Estimates, from a fitted model

Columns: ML-estimated formation energy [eV/atom]; ML-estimated Debye temperature θ_D [kelvin]
Zr$_{3}$In$_{2}$Pt$_{9}$: -0.98, 259
Er$_{3}$Pt$_{2}$: -1.09, 177
SrSn2 [Cmcm]: -0.53, 209
HoY: -0.08, 200
Mg$_{3}$Rh$_{2}$: -0.41, 338
Cs$_{2}$CaBr$_{4}$: -2.26, 136
Cs4ZnBr6: -1.89, 117
ZrNi4: -0.42, 386